Estimates, from a fitted model

Columns: ML-estimated Debye temperature [kelvins]; ML-estimated thermal conductivity [W/(cm K)]; ML-estimated bulk modulus [GPa]
CrBi3Rh intermetallic is 120, 0.048, 53
Lu2Nb3In intermetallic is 230, 0.15, 104
CrHfNbSiTi is 370, 0.078, 158
TmCoGe (space group Pnma) is 330, 0.031, 120
Lu0.45Sc0.55MnSi (space group Pnma) is 400, 0.038, 112
SrCuAsF is 290, 0.022, 71
CaAgPb intermetallic is 190, 0.25, 50.0
CeS2Ir2 is 260, 0.032, 139
Sr2ZnO3 is 410, 0.025, 99
Ho6RhBi1.7Pb0.3 is 190, 0.024, 64
CeRe12Os4 intermetallic is 320, 0.15, 346
magnesium aluminum germanide (Mg3AlGe2) is 430, 0.040, 57
KNb3S4O16 is 340, 0.020, 28.9
Au0.15Ni0.85Te2 is 220, 0.14, 56
niobium nickel germanide (NbNi2Ge) is 230, 0.10, 182
indium antimonide (In3Sb2) (space group Ibam, no. 72) is 170, 0.14, 45.1
nickel silver sulfide (NiAg2S2) is 200, 0.036, 76
H2N3Se2 is 200, 0.022, 11.8
YZr6Sn6 intermetallic is 330, 0.10, 103
TbFe2Mg intermetallic (space group Fm-3m, no. 225) is 300, 0.09, 75
LuMnZn4 intermetallic is 300, 0.17, 91
EuAl1.76Ga2.24 is 300, 0.17, 58
BrRhSb3 is 200, 0.023, 46.9
CuSbTeO is 200, 0.015, 68